{"compound": "NiSO4·H2O", "space_group": "C2/c, No. 15", "method": "ML-r2SCAN+U and HSE06", "high-frequency dielectric constant ε_∞": 2.7}
{"compound": "PtGe2Te2Se2", "space_group": "C2/m", "method": "ML-r2SCAN", "high-frequency dielectric constant ε_∞": 18}
{"compound": "La2O3", "space_group": "Ia-3, No. 206", "method": "ML-r2SCAN", "high-frequency dielectric constant ε_∞ (r2SCAN)": 4.0}
{"compound": "KBaPO4", "space_group": "Pnma, No. 62", "method": "ML-r2SCAN+U and PBEsol+U", "high-frequency dielectric constant ε_∞": 2.8}
{"compound": "LaYZrO5", "space_group": "Imm2, No. 44", "method": "ML-r2SCAN", "high-frequency dielectric constant ε_∞ (r2SCAN)": 4.1}
{"compound": "Ca4SiS6", "space_group": "Cc, No. 9", "method": "ML-r2SCAN", "high-frequency dielectric constant ε_∞ (r2SCAN)": 4.7}
{"compound": "Na11Sr3GeBi2Sb5", "space_group": "P-1", "method": "ML-r2SCAN and r2SCAN+rVV10", "high-frequency dielectric constant ε_∞": 9}
{"compound": "Ge3SbP2", "space_group": "C2/m, No. 12", "method": "ML-r2SCAN", "high-frequency dielectric constant ε_∞ (r2SCAN)": 13}
{"compound": "BaLa2ZnSe5", "space_group": "Pnma, No. 62", "method": "ML-r2SCAN", "high-frequency dielectric constant ε_∞": 7.1}
{"compound": "Ge2La2As4O13", "space_group": "Pba2, No. 32", "method": "ML-HSE06", "high-frequency dielectric constant ε_∞": 3.3}
{"compound": "AlSnPO6", "space_group": "P4/mmm, No. 123", "method": "ML-HSE06", "high-frequency dielectric constant ε_∞": 3.5}
{"compound": "Zn2Cd6Te7S", "space_group": "Cc, No. 9", "method": "ML-r2SCAN", "high-frequency dielectric constant ε_∞ (r2SCAN)": 7.4}
{"compound": "CuInSn3S8", "space_group": "R3m, No. 160", "method": "ML-r2SCAN and r2SCAN+rVV10", "high-frequency dielectric constant ε_∞": 7.8}
{"compound": "ZrPSeF2", "space_group": "P-1, No. 2", "method": "ML-r2SCAN", "high-frequency dielectric constant ε_∞ (r2SCAN)": 5.9}
{"compound": "Sr2SeF2", "space_group": "I4/mmm, No. 139", "method": "ML-r2SCAN", "high-frequency dielectric constant ε_∞ (r2SCAN)": 3.6}
{"compound": "KHgGeS3", "space_group": "C2/c", "method": "ML-r2SCAN and r2SCAN+rVV10", "high-frequency dielectric constant ε_∞": 5.2}
{"compound": "Bi5V2O12", "space_group": "C2, No. 5", "method": "ML-HSE06", "high-frequency dielectric constant ε_∞": 5.8}
{"compound": "SrZnSe2", "space_group": "P-4m2, No. 115", "method": "ML-r2SCAN and r2SCAN+rVV10", "high-frequency dielectric constant ε_∞": 5.8}
{"compound": "Ba3AlHO4", "space_group": "I4/mcm, No. 140", "method": "ML-r2SCAN", "high-frequency dielectric constant ε_∞": 3.7}
{"compound": "CsRbPbSnBi2", "space_group": "P2_12_12_1, No. 19", "method": "ML-HSE06", "high-frequency dielectric constant ε_∞": 9}
{"compound": "Na2PdSe2", "space_group": "Cmc2_1, No. 36", "method": "ML-HSE06", "high-frequency dielectric constant ε_∞": 6.6}
{"compound": "CaTiSiO5", "space_group": "C2/c, No. 15", "method": "ML-HSE06", "high-frequency dielectric constant ε_∞": 3.8}
{"compound": "Ra4La2Ta2Ga6O15", "space_group": "P2_1, No. 4", "method": "ML-r2SCAN", "high-frequency dielectric constant ε_∞": 5.6}
{"compound": "SrAu2SnS4", "space_group": "C222_1, No. 20", "method": "ML-r2SCAN", "high-frequency dielectric constant ε_∞ (r2SCAN)": 6.9}
{"compound": "CuAgBi3Sb3O12", "space_group": "P3_121, No. 152", "method": "ML-HSE06, on the structure from r2SCAN+U", "high-frequency dielectric constant ε_∞": 5.2}
{"compound": "Dy2CoMnO6", "space_group": "P2_1/c, No. 14", "method": "ML-HSE06", "high-frequency dielectric constant ε_∞": 5.4}
{"compound": "Th2As2O7", "space_group": "C2/m", "method": "ML-HSE06", "high-frequency dielectric constant ε_∞": 3.6}
{"compound": "Sr3Fe3SbAs2O15", "space_group": "P1, No. 1", "method": "ML-HSE06", "high-frequency dielectric constant ε_∞": 3.8}
{"compound": "Rb9Nb3Zn2As6O29", "space_group": "I-42m, No. 121", "method": "ML-r2SCANh", "high-frequency dielectric constant ε_∞": 2.9}
{"compound": "BaY2O4", "space_group": "R-3m, No. 166", "method": "ML-HSE06", "high-frequency dielectric constant ε_∞": 3.8}
{"compound": "GaSiMoO6", "space_group": "P4_2nm, No. 102", "method": "ML-r2SCAN+U and HSE06", "high-frequency dielectric constant ε_∞": 5.0}
{"compound": "Sr3Ge6O9N4", "space_group": "P3, No. 143", "method": "ML-HSE06", "high-frequency dielectric constant ε_∞": 3.2}